Machine-learning estimates for possibly hypothetical materials.

When double perovskite Ca2InNbO6 is calculated with ML-r2SCAN, the electron effective mass is 1.46 m_e.
We ran ML-r2SCAN+rVV10 on P63/mmc MoS2(0001) on R-3m HgIn(01-12) (remark: this method failed a lab check) and found that its work of separation is 0.44 J/m².
We ran ML-r2SCAN on GeH6Mg [R-3] (300 K) and found that its isotopically pure lattice thermal conductivity is 9.6 W/(m K).
We ran ML-r2SCAN on oxygen in silver at 900 K and found that its free energy of segregation to grain boundaries is -0.32 eV.
When Li2Mn2Te5 [C2/m] is calculated with ML-r2SCAN+rVV10, the formation energy is -0.60 eV/atom.
When amorphous Al68Si13Mg12Y7 oxide is calculated with ML-HSE06 (remark: a learned potential made the glass), the predicted gap with tail states is 5.26 eV.
We ran ML-r2SCAN on FeIrLa2N4 [Pnma] and found that its formation energy is -0.86 eV/atom.
We ran ML-r2SCAN with HSE06 band edges on TaPd3 deposited on F-terminated diamond(110) (remark: this method failed a lab check) and found that its electron barrier is 0.78 eV.